Please note that all values here are machine-learned estimates of the indicated method's results, not actual calculations or measurements. Some random noise has been added.

For reference, the ML-estimated hybrid DFT (HSE06) E_bind (neutral defects, positive means attraction) for Hf on Si's site next to interstitial Cl in diamond cubic Si (Fd-3m) is about 2.09 eV.
The ML-estimated hybrid DFT (HSE06) value of the binding energy of the complex (positive means attraction) for neutral pair from neutral constituents for La on Si's site next to interstitial Nb in diamond cubic Si (Fd-3m) is 2.57 eV.
This section concerns a complex of one vacancy and four Zn on adjoining lattice sites in diamond cubic silicon with an extra hafnium atom between lattice sites attached (remark: all defects neutral), whose stepwise interstitial binding energy in ML-estimated hybrid DFT (HSE06) is 2.22 eV.
The association energy for neutral pair from neutral constituents (energy released on pairing) obtained with ML-estimated hybrid DFT (HSE06) for the Ba$_\text{Ge}$-Cu$_\text{Ge}$ complex in Ge (germanium) is 1.5 eV.
When the platinum interstitial trapped by a single Mg2V defect in diamond-cubic Ge (Fd-3m) is treated with ML-estimated hybrid DFT (HSE06), the trap binding energy (last interstitial only, all species neutral, positive if trapped) is about 2.5 eV.
